Predictions of a model fitted to DFT for real and hypothetical materials (not first-principles results):

When Ba₂Zr₃S₈ (space group Cmce) is calculated with ML-r2SCAN meta-GGA (remark: without LO-TO splitting), the highest phonon wavenumber at q = 0 (without LO–TO splitting) is 375 cm-1.
We ran ML-r2SCAN with HSE06 band edges on the VIr₃–Si(111) interface, with segregated Sc (remark: this method failed a lab check) and found that its n-type SBH is 0.61 eV.
When 1L MoSe₂ contacted by RuAl(110) is calculated with ML-r2SCAN+rVV10, the unrelaxed work of adhesion is 1.36 J/m².
We ran ML-r2SCAN meta-GGA on a dilute Sn solute in Ti (titanium) (space group P6₃/mmc) and found that its enthalpy of solution from the pure element is -1.10 eV.
We ran ML-r2SCAN meta-GGA on a neutral S vacancy in Cs4MoS5 (space group C2/c) (S-rich) and found that its formation energy E_f is 1.49 eV.
When Pm3̄m AuZn(100)/Fm3̄m NiO(100) is calculated with ML-r2SCAN+rVV10 with HSE06 band edges (remark: this method failed a lab check), the n-type SBH is 2.32 eV.
We ran ML-r2SCAN meta-GGA on RhCoZn₄ (space group I4₁/amd) and found that its free-carrier plasma frequency is 3.52 eV.
When the (10-2) surface of SrGeS3 (space group P21/c) (from the bulk band edges) is calculated with ML-r2SCAN+rVV10, the VBM depth below vacuum is 5.62 eV.